{"compound": "V₃B₇O₁₃Cl", "space_group": "P3̄m1, No. 164", "method": "ML-r2SCAN+U", "B/G ratio": 1.57}
{"compound": "Tl₆In₃Sb₄AsSe₄O₁₂", "space_group": "Pmn2₁, No. 31", "method": "ML-r2SCAN+rVV10", "B/G ratio": 2.17}
{"compound": "Rh₃Ta₂Se₂", "space_group": "C2/m, No. 12", "method": "ML-DFT (r2SCAN)", "B/G ratio": 2.50}
{"compound": "CaSc₅Au₆", "space_group": "Immm, No. 71", "method": "ML-DFT (r2SCAN)", "B/G ratio": 2.72}
{"compound": "ZrPdP", "space_group": "Immm", "method": "ML-DFT (r2SCAN)", "B/G ratio": 2.50}
{"compound": "Y3ScF12", "space_group": "Cm", "method": "ML-DFT (r2SCAN)", "B/G ratio": 2.26}
{"compound": "La₇YNi₈S₈", "space_group": "P4/mmm, No. 123", "method": "ML-DFT (r2SCAN)", "B/G ratio": 2.43}
{"compound": "La6Bi2CuTe3", "space_group": "C2/m", "method": "ML-r2SCAN+rVV10", "B/G ratio": 2.00}
{"compound": "Y₈PdCu₂", "space_group": "C2/m, No. 12", "method": "ML-DFT (r2SCAN)", "B/G ratio": 2.41}
{"compound": "In₄CoY₂", "space_group": "R3̄m, No. 166", "method": "ML-DFT (r2SCAN)", "B/G ratio": 1.95}
{"compound": "Ti₃CoAs₄", "space_group": "P4̄n2, No. 118", "method": "ML-DFT (r2SCAN)", "B/G ratio": 1.72}
{"compound": "Zr3Sn", "space_group": "Pm-3n", "method": "ML-DFT (r2SCAN)", "B/G ratio": 2.17}